# Estimates from a network trained on simulations for real and hypothetical materials (not simulated directly)

With ML-DFT (r2SCAN), we obtain for Mg3Au deposited on ZrO2 (remark: a learned potential made the glass; this method failed a lab check) a metal gate effective work function of 3.55 eV.

With ML-DFT (r2SCAN), we obtain for largely disordered AlZn deposited on SiO2 (remark: a learned potential made the glass; this method failed a lab check) a metal gate effective work function of 3.94 eV.

With ML-DFT (r2SCAN), we obtain for crystalline AlTi deposited on HfO2, interfacial oxygen 2 nm⁻² (remark: a learned potential made the glass; this method failed a lab check) a metal gate effective work function of 3.75 eV.

Calculations on crystalline Zr3NbC4 deposited on HfO2, interfacial oxygen 4.5 nm⁻² with ML-DFT (r2SCAN) (remark: a learned potential made the glass; this method failed a lab check) yield a metal gate effective work function of 3.56 eV.

With ML-DFT (r2SCAN), we obtain for Cr3Mn deposited on Al2O3 (remark: a learned potential made the glass; this method failed a lab check) a metal gate effective work function of 4.10 eV.

With ML-DFT (r2SCAN), we obtain for Cr3Ag on amorphous HfO2 (remark: a learned potential made the glass; this method failed a lab check) a metal gate effective work function of 3.85 eV.

With ML-DFT (r2SCAN), we obtain for Lu3Ti on amorphous HfSiO4 (remark: a learned potential made the glass; this method failed a lab check) a metal gate effective work function of 3.70 eV.

With ML-DFT (r2SCAN), we obtain for GaMn deposited on ZrO2 (remark: a learned potential made the glass; this method failed a lab check) a metal gate effective work function of 4.02 eV.